Surrogate-model predictions

{"compound": "Fm-3m Cu(111) on P4/nmm ZrS(001)", "method": "ML-r2SCAN+rVV10", "work per unit area to separate the interface into two free surfaces [J/m2]": 1.32}
{"compound": "I4/mmm Bi2O2Se(101) on Fm-3m LaN(100)", "method": "ML-r2SCAN+rVV10", "work per unit area to separate the interface into two free surfaces [J/m2]": 1.1}